Machine-learning estimates, not calculations

- fluorite ThO2(110) on an orthorhombic SrSnO3(001) substrate: estimated r2SCAN+rVV10 work of separation per unit area 1.5 J/m²
- R-3m PdCoO2(0001) on Fd-3m Si(111): estimated r2SCAN+rVV10 (remark: this method failed a lab check: work of separation) work of separation per unit area 4.6 J/m²
- orthorhombic HfSi(110) on a hexagonal TaSi2(10-10) substrate: estimated r2SCAN+rVV10 work of separation per unit area 3.5 J/m²
- fcc Cu(100) on an orthorhombic BaAu2P4(001) substrate: estimated r2SCAN+rVV10 (remark: this method failed a lab check: work of separation) work of separation per unit area 2.1 J/m²
- P3221 SiO2(10-11) on Pnma Sn2S3(001): estimated r2SCAN+rVV10 work of separation per unit area 1.3 J/m²
- orthorhombic KO(111) on a rhombohedral CaMgC2O6(10-14) substrate: estimated r2SCAN+rVV10 work of separation per unit area 0.4 J/m²
- P63/mmc Dy(0001) on P4/mmm TiAl(001): estimated r2SCAN+rVV10 work of separation per unit area 3.1 J/m²
- CsCl-type YbIn(110) on a tetragonal PdHg(110) substrate: estimated r2SCAN+rVV10 work of separation per unit area 2.2 J/m²
- Fm-3m NaI(100) on F-43m LuNiSb(100): estimated r2SCAN+rVV10 work of separation per unit area 1 J/m²
- trigonal TiTe2(0001) on an orthorhombic Ca3SiO(100) substrate: estimated r2SCAN+rVV10 (remark: this method failed a lab check: work of separation) work of separation per unit area 1.1 J/m²
- P-3m1 MgAl2C2(0001) on Fd-3m MgAl2O4(111): estimated r2SCAN+rVV10 work of separation per unit area 2 J/m²
- TiSi2-type RuAl2(001) on a tetragonal InGaP2(001) [zincblende (100)] substrate: estimated r2SCAN+rVV10 work of separation per unit area 1.9 J/m²